Surrogate-model predictions

We ran surrogate r2SCAN+rVV10 on P63/mmc Pt2Si3(0001) on Pmn21 Cu2CdSiSe4(010) (remark: this method failed a lab check: work of separation) and found that its work per unit area to separate the interface into two free surfaces is 1.2 J m⁻².
We ran surrogate r2SCAN+rVV10 on P-3m1 SrZn2As2 (10-11) with a R-3m PtCoO2 (11-20) overlayer (remark: this method failed a lab check: work of separation) and found that its work per unit area to separate the interface into two free surfaces is 1.6 J m⁻².
We ran surrogate r2SCAN+rVV10 on Fm-3m KBr(110) on R-3m AgScO2(01-12) and found that its work per unit area to separate the interface into two free surfaces is 0.7 J m⁻².
We ran surrogate r2SCAN+rVV10 on C2/c LaNbO4 (110) with a P2_1/m TiS3 (001) overlayer and found that its work per unit area to separate the interface into two free surfaces is 0.5 J m⁻².